# Surrogate-model predictions for known or invented materials (not first-principles results)

InAs0.375P0.625/Hg0.5Cd0.5Se0.625Te0.375 on GaSb(110) by ML-HSE06 with spin–orbit coupling (remark: this method failed a lab check) → VBM of InAs0.375P0.625 relative to Hg0.5Cd0.5Se0.625Te0.375 -0.17 eV
GaSb0.75As0.25/In0.0625Al0.9375P0.625Sb0.375 grown on GaAs(001) by ML-HSE06 with spin–orbit coupling (remark: this method failed a lab check) → VBM of GaAs0.25Sb0.75 relative to In0.0625Al0.9375P0.625Sb0.375 0.93 eV
In0.25Ga0.75As0.8125P0.1875/GaSb0.0625As0.9375 grown on GaP0.875Sb0.125(001) by ML-HSE06 with spin–orbit coupling (remark: this method failed a lab check) → VBM of In0.25Ga0.75As0.8125P0.1875 relative to GaAs0.9375Sb0.0625 -0.13 eV
Al0.5Ga0.5As0.6875Sb0.3125/Al0.25Ga0.75As0.5Sb0.5 on In0.375Al0.625As(001) by ML-HSE06 with spin–orbit coupling (remark: this method failed a lab check) → VBM of Al0.5Ga0.5As0.6875Sb0.3125 relative to Al0.25Ga0.75As0.5Sb0.5 -0.26 eV
Ga0.25In0.75Sb/In0.6875Al0.25Ga0.0625As0.9375P0.0625 grown on In0.625Ga0.375Sb(001) by ML-HSE06 with spin–orbit coupling (remark: this method failed a lab check) → VBM of In0.75Ga0.25Sb relative to In0.6875Al0.25Ga0.0625As0.9375P0.0625 0.38 eV
InSb/In0.125Al0.875As0.125Sb0.875 grown on GaSb(001) by ML-HSE06 with spin–orbit coupling (remark: this method failed a lab check) → VBM of InSb relative to In0.125Al0.875As0.125Sb0.875 0.72 eV
Al0.375Ga0.625As0.0625Sb0.9375/Al0.125In0.875P grown on InP(001) by ML-HSE06 with spin–orbit coupling (remark: this method failed a lab check) → VBM of Al0.375Ga0.625As0.0625Sb0.9375 relative to In0.875Al0.125P 1.14 eV
MgTe/MgTe0.875Se0.125 grown on InP(001) by ML-HSE06 with spin–orbit coupling (remark: this method failed a lab check) → VBM of MgTe relative to MgSe0.125Te0.875 0.03 eV
Mg0.8125Zn0.1875S/ZnSe grown on In0.0625Al0.9375P(001) by ML-HSE06 with spin–orbit coupling (remark: this method failed a lab check) → VBM of Zn0.1875Mg0.8125S relative to ZnSe -1.52 eV
Al0.8125Ga0.1875Sb/Sn0.0625Si0.9375 grown on GaAs(001) by ML-HSE06 with spin–orbit coupling (remark: this method failed a lab check) → VBM of Ga0.1875Al0.8125Sb relative to Si0.9375Sn0.0625 0.73 eV
In0.3125Ga0.6875As0.375Sb0.625/In0.3125Al0.6875As0.375Sb0.625 grown on InAs(001) by ML-HSE06 with spin–orbit coupling (remark: this method failed a lab check) → VBM of In0.3125Ga0.6875As0.375Sb0.625 relative to In0.3125Al0.6875As0.375Sb0.625 0.31 eV
InP0.625As0.375/Zn0.8125Hg0.1875Te grown on GaSb(001) by ML-HSE06 with spin–orbit coupling (remark: this method failed a lab check) → VBM of InAs0.375P0.625 relative to Hg0.1875Zn0.8125Te -0.20 eV
Si0.3125Ge0.6875/Ge on GaAs(110) by ML-HSE06 with spin–orbit coupling (remark: this method failed a lab check) → VBM of Si0.3125Ge0.6875 relative to Ge -0.21 eV
Ga0.75In0.25P/Ga0.875In0.125Sb grown on GaAs0.9375Sb0.0625(001) by ML-HSE06 with spin–orbit coupling (remark: this method failed a lab check) → VBM of In0.25Ga0.75P relative to In0.125Ga0.875Sb -1.45 eV
InSb/In0.9375Ga0.0625As0.8125Sb0.1875 grown on AlAs0.25Sb0.75(001) by ML-HSE06 with spin–orbit coupling (remark: this method failed a lab check) → VBM of InSb relative to In0.9375Ga0.0625As0.8125Sb0.1875 0.75 eV
Ga0.8125Al0.1875As/Ga0.75In0.25As grown on CdTe(001) by ML-HSE06 with spin–orbit coupling (remark: this method failed a lab check) → VBM of Al0.1875Ga0.8125As relative to In0.25Ga0.75As -0.03 eV